Q: What does ML-r²SCAN give for Sc4NbGa3 in I4/mcm, #140?
A: The permittivity at 633 nm (ε1) is 0.

Task: estimate the ML-r²SCAN result for Sr6Nb2N in Fm-3m.
Answer: density 3.8 g/cm³

Q: What does ML-r²SCAN+rVV10 give for Al4In4SiGeAs4S2 in I-42m, #121?
A: The density is 4.3 g/cm³.

Q: What does ML-r²SCAN give for KCu3Ge2Te2Se4 in P-1, #2?
A: The largest spin moment within a sphere is 0.5 μB.

Q: What does ML-r²SCAN give for Ca8Te2Zn in Cm, #8?
A: The formation energy with spin-orbit coupling is -0.6 eV/atom.

Task: estimate the ML-r²SCAN+U shifted to the HSE06 gap result for RaYRhO4 in Pnma, #62.
Answer: onset of direct absorption at 1 per μm 3.2 eV

Q: What does ML-r²SCAN give for Tm2O3 (thulium(III) oxide) in R-3c, #167?
A: The refractive index is 2.0.

Task: estimate the ML-r²SCAN result for the (11-20) face of Cs2HfF6 (cesium hexafluorohafnate) in P-3m1, #164.
Answer: filled surface states above valence top 0.27 eV

Q: What does ML-r²SCAN give for K4Al7GaHg2Au2 in R-3m?
A: The interband ε2 (2 eV) is 17.

Task: estimate the ML-r²SCAN result for LuNiSb2 in P4/nmm, #129.
Answer: resistivity times mean free path along best axis 13 ×10⁻¹⁶ Ω m²

Task: estimate the ML-r²SCAN result for CsSc2ThTe2 in P4mm, #99.
Answer: vibrational free energy (298 K) -55 meV/atom

Q: What does ML-r²SCAN shifted to the HSE06 gap give for Ra2Mg7F18 in P-1?
A: The predicted onset above band gap is 0.12 eV.

Task: estimate the ML-r²SCAN result for Zr3PtAl3La2 in P-62m, #189.
Answer: lowest plasma frequency 1.9 eV

Task: estimate the ML-r²SCAN result for ScAu4B4 in P42/nmc, #137.
Answer: density 12 g/cm³

Q: What does ML-r²SCAN+D4 give for HoPdP4 in P-1, #2 (remark: 4f levels left out)?
A: The predicted band gap with spin-orbit coupling is 0.1 eV.

Q: What does ML-r²SCAN give for the (110) surface of Sr2ZnGe2OS6 in P-421m?
A: The filled surface states above valence top is 0.9 eV.

Task: estimate the ML-r²SCAN result for NdYAgGe3 in Fmmm, #69.
Answer: resistivity times mean free path along best axis 26 ×10⁻¹⁶ Ω m²

Task: estimate the ML-r²SCAN+U result for Co2Cu3O6 in Cmmm, #65.
Answer: minimum lattice thermal conductivity 1.4 W/(m K)

Q: What does ML-r²SCAN give for Sc28Al8Zn7Ni5Ag14 in P3m1, #156?
A: The absorption of a small sphere in water (700 to 1350 nm) is 6.0 μm²/μm³.

Task: estimate the ML-r²SCAN+U result for NiScGaO4 in Imma, #74.
Answer: highest phonon frequency 720 cm-1

Task: estimate the ML-r²SCAN result for In3Au2Hg in P4/mmm, #123.
Answer: permittivity at 633 nm (ε1) -31

Task: estimate the ML-r²SCAN+rVV10 shifted to the HSE06 gap result for RbGe3P3 in Pmc21, #26.
Answer: refractive index at long wavelengths 2.9

Task: estimate the ML-r²SCAN+U+rVV10 shifted to the HSE06 gap result for K3NaMn2Br6Cl2 in R-3c, #167.
Answer: onset of direct absorption at 10 per μm 5.6 eV

Task: estimate the ML-r²SCAN result for Pb6InSn in P4/mmm.
Answer: reflectance (450 nm) 80 %